Q: What does ML-r²SCAN+rVV10 give for a-Sb56Se36As8 (remark: a learned potential made the glass)?
A: The mass per unit volume is 5.63 g cm⁻³.